A (110) slab of C$_4$H$_6$N$_6$O$_3$ in C2/c, No. 15 was studied in ML-r2SCAN+rVV10, where its predicted band gap at the surface equals 2.43 eV.
Within ML-r2SCAN+rVV10, the (102) surface of MgCd3S4 in I-42m is found to have a predicted band gap at the surface of 2.10 eV.